{"formula": "LuHfN2", "sg": "R-3m, No. 166", "case": "V_N^0, at the N-rich extreme", "xc": "ML-r²SCAN", "ΔE_f [eV]": 4.50}
{"formula": "Ni3Cu", "sg": "Pm-3m", "case": "neutral Cu vacancy, Cu-rich", "xc": "ML-r²SCAN", "ΔE_f [eV]": 1.69}
{"formula": "Li4Cu3Ni3Te2O16", "sg": "R32, No. 155", "case": "V_O^0, at the O-rich extreme", "xc": "ML-r²SCAN", "ΔE_f [eV]": 1.23}
{"formula": "Y8P6N", "sg": "Fm-3m, No. 225", "case": "V_P^0, at the P-rich extreme", "xc": "ML-r²SCAN", "ΔE_f [eV]": 4.12}